Estimated by a model fitted to DFT

Crystal	Space group	System	Functional	Result
zinc-blende GaAs	F-43m	Al atom occupying a Ga site paired with substitutional Sc on the Ga sublattice	ML-estimated HSE06	pair binding energy at total charge 0 -0.01 eV
3C-SiC	-	single Cl atom replacing C and an extra H atom between lattice sites on neighbouring sites	ML-HSE06	binding energy (positive if they attract) (between neutral defects) 2.45 eV
rutile SnO2	P42/mnm	substitutional zinc on the tin sublattice next to interstitial potassium	estimated HSE06	stabilization energy of the pair in Zn_Sn(-1) + K_i(+1) → Zn_Sn–K_i(0) 1.02 eV
cubic InP	F-43m	complex of a Cl_P substitution and a P_In substitution	surrogate HSE06	complex binding energy, Cl_P(+2) + P_In(0) → Cl_P–P_In(+2) 1.42 eV
anatase TiO2	-	single Mg atom replacing Ti as a nearest neighbour of the Te_O substitutional defect	ML-predicted HSE06	binding energy, neutral complex from neutral partners 2.77 eV
zinc-blende GaP	-	nearest-neighbour pair of a single O atom replacing P and substitutional B on the Ga site	estimated HSE06	binding energy, neutral complex from neutral partners 0.38 eV
C	Fd-3m	H at an interstitial site and substitutional Nb on the C site on neighbouring sites	ML-HSE06	charge-neutral pair binding energy 2.48 eV
zircon, ZrSiO4	-	Sn occupying one Si site directly beside a single Nb atom replacing Si	surrogate HSE06	reaction energy gain for Nb_Si(-1) + Sn_Si(0) → Nb_Si–Sn_Si(-1) 0.28 eV
monoclinic Ga2O3	-	Zn replacing a Ga atom next to an extra, interstitial O atom	surrogate HSE06	complex binding energy for total charge -1 0.18 eV
m-HfO2	-	substitutional As on the Hf site as a nearest neighbour of S substituting for O	ML-HSE06	binding energy of the pair in charge state -1 1.16 eV
diamond-cubic Ge	Fd-3m	Ge vacancy next to interstitial Ni	estimated HSE06	stabilization energy of the pair in v_Ge(-2) + Ni_i(0) → v_Ge–Ni_i(-2) 1.31 eV
beta-Si3N4	P63/m	Ge_Si substitutional defect paired with Sn on the Si sublattice at nearest-neighbour distance	ML-HSE06	association energy for Ge_Si(0) + Sn_Si(0) → Ge_Si–Sn_Si(0) -0.09 eV